A fitted model's guesses for materials that may not exist (not simulated directly)

[ML-r2SCAN meta-GGA] TiIrPdAl (I-4m2): modulus of elasticity in shear = 85 GPa
[ML-r2SCAN meta-GGA] amorphous 56.2La2O3·34.4MgO·9.4WO3 (remark: a learned potential made the glass): static k value = 24.1
[ML-r2SCAN+rVV10] Ag2Ga2SeS3 (C2): bulk modulus K = 67 GPa
[ML-r2SCAN meta-GGA] sodium tetrafluorobromate (I4/mcm), at 300 K: isotope-pure lattice thermal conductivity (LTC) = 1.74 W m-1 K-1
[ML-r2SCAN meta-GGA] Sr2Sn2O4Te (Pnma): predicted energy gap = 1.49 eV
[ML-r2SCAN+rVV10] Zn(0001) in contact with ScPO4(100) (remark: this method failed a lab check): work of interfacial separation per unit area = 0.41 J m⁻²
[ML-HSE06 hybrid DFT] KHgCoCl5 (11-1) (C2/c), from the bulk band edges: ionization potential (IP) = 7.51 eV
[ML-r2SCAN meta-GGA] amorphous 79.5SiO2·13.9Al2O3·6.6Y2O3 (remark: a learned potential made the glass): ΔE_form = -3.05 eV atom⁻¹
[ML-r2SCAN with HSE06's shift] amorphous 52ZrO2·33TiO2·15TeO2 (remark: a learned potential made the glass; this method failed a lab check): predicted Tauc bandgap Eg = 4.05 eV
[ML-r2SCAN meta-GGA] neodymium nitride (P6_3mc): high-frequency dielectric constant ε∞ = 6.85
[ML-r2SCAN+D3] a-Si49Se19S32 (remark: a learned potential made the glass): predicted Eg (without band tails) = 2.13 eV
[ML-r2SCAN meta-GGA] Ca2B3Al (P3m1): enthalpy of formation = -0.29 eV atom⁻¹